Surrogate-model predictions

When the W-on-Al substitution and a single Cl interstitial side by side in alpha-Al2O3 (R-3c) is calculated with ML-HSE06 (remark: shallow levels aren't counted), the +4/+3 charge-state transition energy above the VBM is 1.58 eV.